Surrogate-model predictions

Within estimated r2SCAN+rVV10, the HgCdTe2 (001) [P-4m2] [zincblende (100)]/YF3 (010) [Pnma] interface is found to have a work per unit area to separate the interface into two free surfaces of 0.24 J/m2.
the Co2MnSi (111) [Fm-3m]/TiSe (10-10) [P6_3/mmc] interface was studied in estimated r2SCAN+rVV10, where its work per unit area to separate the interface into two free surfaces equals 2.69 J/m2.
Fm-3m Au(111) on R-3 CaPtF6(01-12) was studied in estimated r2SCAN+rVV10 (remark: this method failed a lab check: work of separation), where its work per unit area to separate the interface into two free surfaces equals 0.48 J/m2.
Within estimated r2SCAN+rVV10, C2/m Gd3BiO3(100) on Fm-3m CaS(100) is found to have a work per unit area to separate the interface into two free surfaces of 1.04 J/m2.
Within estimated r2SCAN+rVV10, Pnma TiB(001) on Fm-3m Pb(100) is found to have a work per unit area to separate the interface into two free surfaces of 2.1 J/m2.
the NiSi2 (111) [Fm-3m]/ZnSnF6 (01-12) [R-3] interface was studied in estimated r2SCAN+rVV10 (remark: this method failed a lab check: work of separation), where its work per unit area to separate the interface into two free surfaces equals 0.42 J/m2.
Pm-3m AuZn(111) on Fd-3m PrPt2(100) was studied in estimated r2SCAN+rVV10, where its work per unit area to separate the interface into two free surfaces equals 2.85 J/m2.
Within estimated r2SCAN+rVV10, the CaGa2As2 (11-20) [R-3m]/LiZnP (110) [F-43m] interface is found to have a work per unit area to separate the interface into two free surfaces of 0.87 J/m2.
the Rb2PtS2 (011) [Immm]/GaN (10-10) [P6_3mc] interface was studied in estimated r2SCAN+rVV10, where its work per unit area to separate the interface into two free surfaces equals 0.56 J/m2.
Pm-3m ThTe(111) on P-3m1 Co2AlSi2(01-11) was studied in estimated r2SCAN+rVV10, where its work per unit area to separate the interface into two free surfaces equals 2.29 J/m2.
Within estimated r2SCAN+rVV10, Pd (111) deposited on monazite-structured LaPO4 (010) (remark: this method failed a lab check: a work of adhesion's change between two substrates) is found to have a reversible work per unit area to separate the interface into two free surfaces of 0.73 J/m2.
the YB12 (111) [Fm-3m]/KF (100) [Fm-3m] interface was studied in estimated r2SCAN+rVV10 (remark: this method failed a lab check: work of separation), where its work per unit area to separate the interface into two free surfaces equals 0.29 J/m2.
Within estimated r2SCAN+rVV10, Pm-3m ZrRu(100) on Fm-3m Pt(110) is found to have a work per unit area to separate the interface into two free surfaces of 5.87 J/m2.
the Sb2Se3 (101) [Pnma]/CaMg2As2 (10-11) [P-3m1] interface was studied in estimated r2SCAN+rVV10, where its work per unit area to separate the interface into two free surfaces equals 0.49 J/m2.
Within estimated r2SCAN+rVV10, the Ba2HfS4 (001) [I4/mmm]/Sr2Si (100) [Pnma] interface is found to have a work per unit area to separate the interface into two free surfaces of 0.93 J/m2.
the CoGe2 (201) [Cmce]/Pd3B (001) [Pnma] interface was studied in estimated r2SCAN+rVV10, where its work per unit area to separate the interface into two free surfaces equals 2.68 J/m2.